Mo<sub>2</sub>PdO<sub>6</sub> (P2<sub>1</sub>/c, No. 14) by ML-DFT (r2SCAN) => ε<sub>∞</sub> 11.7
GaNa<sub>3</sub>B<sub>4</sub>O<sub>9</sub> (P2<sub>1</sub>/m, No. 11) by ML-DFT (r2SCAN) => r2SCAN electronic dielectric constant 2.52
KCaP (P-62m) by ML-hybrid DFT (HSE06) => ε<sub>∞</sub> 5.56
Hg<sub>4</sub>SnPuSe<sub>8</sub> (I-42m, No. 121) by ML-hybrid DFT (HSE06) => ε<sub>∞</sub> 8.8